# Output of a DFT surrogate for materials that may not exist (not first-principles results)

ML-r²SCAN with HSE06 band edges run on Bi₃InO₆ (space group R3̄), bismuth-site manganese (Mn_{Bi}), under the most favorable growth conditions for the defect (remark: further charges may be stable) finished: defect formation energy E^f for a mid-gap Fermi level = 0.8 eV
ML-r²SCAN+rVV10 with HSE06 band edges run on CaMg2S3 (space group P-3m1), S on Mg's site, in the growth that favours it most (remark: further charges may be stable) finished: defect formation energy E^f for a mid-gap Fermi level = 1.9 eV
ML-r²SCAN with HSE06 band edges run on NaFeCO3 (space group P21/c), Cr on Na's site, in the growth that favours it most (remark: further charges may be stable) finished: defect formation energy E^f for a mid-gap Fermi level = 2.9 eV
an ML model of the study of a defect (r²SCAN, against HSE06's band edges, with one trapped carrier's self-interaction removed) run on LuO₉Ta₃ (space group P2₁/m), sodium interstitial (Naᵢ) (remark: further charges may be stable) finished: defect formation enthalpy at mid-gap EF under the growth conditions most favourable to the defect = -1.2 eV
an ML model of the study of a defect (r²SCAN, against HSE06's band edges) run on AgNiHgGeTe4 (space group I-4), interstitial H (remark: further charges may be stable) finished: defect formation enthalpy at mid-gap EF under the growth conditions most favourable to the defect = 1.4 eV
ML-r²SCAN+rVV10 with HSE06 band edges run on CdHgTe₂ (space group P3m1), cadmium-site terbium (Tb_{Cd}), under the most favorable growth conditions for the defect (remark: further charges may be stable) finished: defect formation energy E^f for a mid-gap Fermi level = 0.8 eV
ML-r²SCAN with HSE06 band edges run on YCuO2 (space group R-3m), F on O's site, in the growth that favours it most (remark: further charges may be stable) finished: defect formation energy E^f for a mid-gap Fermi level = 2.3 eV
an ML model of the study of a defect (r²SCAN, against HSE06's band edges, with one trapped carrier's self-interaction removed) run on Mg₃O₄Zn (space group C2/m), magnesium-site lithium (Li_{Mg}) (remark: further charges may be stable) finished: defect formation enthalpy at mid-gap EF under the growth conditions most favourable to the defect = -0.6 eV
ML-r²SCAN with HSE06 band edges run on Ag2CdSiS4 (space group Pmn21), Al on Si's site, in the growth that favours it most (remark: further charges may be stable) finished: defect formation energy E^f for a mid-gap Fermi level = 0.1 eV
ML-r²SCAN with HSE06 band edges run on AgO₅RuSb (space group C2/c), ruthenium vacancy defect (Vac_{Ru}), under the most favorable growth conditions for the defect (remark: further charges may be stable) finished: defect formation energy E^f for a mid-gap Fermi level = 3.2 eV
ML-r²SCAN with HSE06 band edges run on half-Heusler DyPtSb, chlorine interstitial (Clᵢ), under the most favorable growth conditions for the defect (remark: further charges may be stable) finished: defect formation energy E^f for a mid-gap Fermi level = 2.8 eV
an ML model of the study of a defect (r²SCAN+rVV10, against HSE06's band edges) run on As₂Te₃ (space group C2/m), hydrogen interstitial (Hᵢ) (remark: further charges may be stable) finished: defect formation enthalpy at mid-gap EF under the growth conditions most favourable to the defect = 1.4 eV
an ML model of the study of a defect (r²SCAN, against HSE06's band edges) run on Ga₂MgO₄ (space group R3m), gallium interstitial (Gaᵢ) (remark: further charges may be stable) finished: defect formation enthalpy at mid-gap EF under the growth conditions most favourable to the defect = 0.3 eV
ML-r²SCAN with HSE06 band edges run on HgBeSe2 (space group I-42d), Se vacancy, in the growth that favours it most (remark: further charges may be stable) finished: defect formation energy E^f for a mid-gap Fermi level = 1.4 eV
an ML model of the study of a defect (r²SCAN+rVV10, against HSE06's band edges) run on As₃Ga₃InP (space group Pmn2₁), hydrogen interstitial (Hᵢ) (remark: further charges may be stable) finished: defect formation enthalpy at mid-gap EF under the growth conditions most favourable to the defect = 2.0 eV
ML-r²SCAN+rVV10 with HSE06 band edges run on Ge2P2S6 (space group P21/c), S vacancy, in the growth that favours it most (remark: further charges may be stable) finished: defect formation energy E^f for a mid-gap Fermi level = 0.7 eV